Values estimated by a neural network for possibly hypothetical materials (not first-principles results):

[ML-r²SCAN with HSE06 band edges] gallium nitride in F4̄3m, Si at the Ga position (SiGa) (remark: further charges may be stable): (1+/0) defect level above the top of the valence band = 2.97 eV
[ML-r²SCAN] ScV₈N₉ in P6₃/mcm: resistivity ρ at 300 K = 45.2 μΩ·cm